Estimated by a model fitted to DFT

estimated r²SCAN+rVV10 predicts that Ti3AlC2(0001) on Pd13Te3(111) has a work of separation of 4.67 J/m². estimated r²SCAN+rVV10 predicts that Cd(10-10) on K2O(111) (remark: this method failed a lab check: work of separation) has a work of separation of 0.48 J/m². estimated r²SCAN+rVV10 gives monoclinic MoO2(010) on Fe(110) a work of separation of 2.66 J/m². estimated r²SCAN+rVV10 gives TiAl(001) on K2PdCl4(001) (remark: this method failed a lab check: work of separation) a work of separation of 0.25 J/m². estimated r²SCAN+rVV10 predicts that Cr3C2(101) on AlGaAs2(100) [zincblende (110)] (remark: this method failed a lab check: work of separation) has a work of separation of 2.5 J/m². estimated r²SCAN+rVV10 gives RbLuS2(0001) on RbHoS2(0001) a work of separation of 1.26 J/m². estimated r²SCAN+rVV10 gives CoGa3(100) on PtAs2(110) (remark: this method failed a lab check: work of separation) a work of separation of 2.06 J/m². estimated r²SCAN+rVV10 gives Ni(110) on NaErS2(0001) (remark: this method failed a lab check: work of separation) a work of separation of 1.07 J/m².